Every entry in this file is a machine-learned estimate of what the listed functional would return, not a calculated or measured result. Some random noise has been added.

Question: For an interstitial S atom at the a-Y0.8Al0.2O1.5/Si(001) interface (remark: an idealized interface; a learned potential made the glass), what is the segregation energy (dopant energy at the best interface site minus that inside the semiconductor) in ML-predicted r2SCAN meta-GGA? Answer: about -2.59 eV.
Property: relaxed film-substrate work of separation; system: Cd(0001) on TiO2-terminated BaTiO3(001) with 11.6 atoms/nm² of H trapped beneath the film (remark: this method failed a lab check: a work of adhesion's change between two substrates); ML-predicted r²SCAN+rVV10 value: 0.4 J m⁻².
Here the Eb (neutral defects, > 0 is attractive) for interstitial Li next to interstitial Ta in cubic Y2O3 (Ia-3) is given by ML-predicted HSE06 hybrid DFT as 0.1 eV.
Q: What is the ML-predicted HSE06 hybrid DFT pair binding energy (positive means attraction) for neutral pair from neutral constituents for the Te–P complex (TeN–PN) in wurtzite gallium mononitride? A: about 0.5 eV.
Based on ML-predicted HSE06 hybrid DFT, the binding energy (positive if they attract) (between neutral defects) for a substitutional Ca atom next to a monovacancy (Ca_Ge–V_Ge) in diamond-cubic germanium is estimated at 2.2 eV.
For the solute segregation energy (energy with the dopant at its preferred interface site less that with it in the semiconductor) for the N_i defect where ErAu meets Si(111) (remark: an idealized interface), the ML-predicted r2SCAN meta-GGA value is about -2.11 eV.
For the pair dissociation energy (energy needed to split the neutral pair into isolated neutral defects) for one Ga atom in place of a host Mo atom with a single S adatom as its nearest neighbour in single-layer MoSe2, the ML-predicted HSE06 hybrid DFT value is about 0.7 eV.
Within the ML-predicted HSE06 hybrid DFT approximation, the binding energy (positive = bound) for neutral pair from neutral constituents for vanadium on Ge's site next to interstitial vanadium in diamond-cubic Ge (Fd-3m) takes the value 2.2 eV.
Using ML-predicted HSE06 hybrid DFT, we find that the complex binding energy for neutral defects (isolated defects minus complex) for a H–Cu defect pair ($\mathrm{H_{i}}$–$\mathrm{Cu_{i}}$) in diamond cubic Si is 1.04 eV.
